Output of a DFT surrogate for real and hypothetical materials

With ML-PBEsol, we obtain for La4IrCu2Ge3HCl (R3m) a modulus of rigidity (G) of 35.3 GPa. Calculations on O and S on each other's sites in Y$_{2}$O$_{2}$S (P-3m1) (charge: 0) with ML-r2SCAN yield a swap energy ΔE$_{swap}$ for two nearby atoms of 3.67 eV. With ML-r2SCAN+rVV10, we obtain for Ca$_{5}$IBr$_{4}$F$_{5}$ (P4/n) a m$_{h}$* of 1.88 m_e. Calculations on a-Ag$_{10}$B$_{40}$Te$_{50}$ with ML-r2SCAN+rVV10 (remark: a learned potential made the glass) yield a density of 5.46 g/cm³.